Rough figures, taken from calculations and perturbed at random

approximate hybrid DFT (HSE06) run on wurtzite GaN in P63mc, As on N's site next to Ca on Ga's site (remark: As_N–Ca_Ga can rearrange into a lower defect) finished: binding energy for (As_N-Ca_Ga) (q = +3) from As_N (q = +1) + Ca_Ga (q = +1) + h⁺ (isolated defects minus complex) = 1.72 eV